compound; symmetry; case; method; ionization potential (IP) [eV]
K2Mg3Sn3O11; C2/m; (100) surface, from the bulk band edges; ML-r2SCAN+U; 3.87
C8H18N2O4(010); P-1, no. 2; from the bulk band edges; ML-r2SCAN; 5.95
Cs8Br3Cl4F(001); C2/m, no. 12; from the bulk band edges; ML-HSE06; 6.28
Sr2FeSiIrO7(101); P-421m, no. 113; from the bulk band edges; ML-r2SCAN+U; 4.37